Estimates, from a fitted model

# ML-estimated bandgap [eV]; ML-estimated modulus of compression [GPa]; ML-estimated formation enthalpy [eV atom⁻¹]; ML-estimated atomic volume [Å³]
K4Dy2CdCl12 [#166] is 5.42 19.9 -2.31 28.4
Sn0.83Er0.17Te [Pnma] is 0.31 42.5 -0.52 31.5
RbSn2As3O12 is 3.75 54 -1.72 14.75
Ga3Ag3GeSe8 is 1.87 42.3 -0.49 24.3
Mg3Bi2TeO9 is 3.02 109 -2.00 12.71
Al0.35In0.65P is 2.20 77 -0.49 23.5
Sr2.9Ca0.1Fe2Cl2O5 is 2.17 86 -2.57 15.43
Eu0.7Sr0.3Ga2Te4 is 1.12 28.5 -0.89 31.9
Li3Lu2Cl3O12 is 6.88 42.3 -1.49 13.14
MnBi0.3Sb1.7Te4 is 0.17 30.8 -0.25 30.4
LaEuAgS3 is 1.99 56 -1.92 24.1
CsBaSbS4 is 2.74 18.4 -1.24 31.5
CsYbIn2Cl2O4 is 3.32 48.7 -2.35 19.63
TlInSe0.06Te1.94 is 0.74 20.5 -0.40 32.2
RbY5Zn4Te12 is 1.27 30.3 -1.23 31.6
TlCeCdSe3 is 1.77 35.0 -1.25 28.9
Cd2HgS2.7Se0.3 is 1.54 59 -0.59 25.3
LaC3O9 is 6.80 56 -1.93 13.17
PrIn3Te0.05S5.95 is 1.13 66 -1.15 22.4
Gd5Sc2Al2AuO15 is 3.43 171 -3.46 12.15
Zr(TeSe4)2 is 1.02 23.6 -0.42 27.6
Cs2Mo2S2O11 is 3.38 23.1 -1.86 17.33
RbS0.7Te0.3 is 2.13 14.9 -1.06 37.5
Cu2SiO4 is 2.60 96 -1.79 10.56
NaNb0.75Ta0.25O3 is 3.48 116 -2.75 12.07
HoTbO3 is 5.38 155 -3.87 14.10
CrPS3.92Se0.08 is 1.38 28.6 -0.58 20.5
PdSeO is 1.08 56 -0.46 16.62
AlAsS4 is 2.74 18.8 -0.58 24.1
Mg2Ge0.29Si0.71 is 0.75 54 -0.28 21.4
Zn0.97Mg0.03P2O6 is 7.22 76 -2.38 11.70
AsSCl3O6 is 3.59 12.0 -0.86 19.13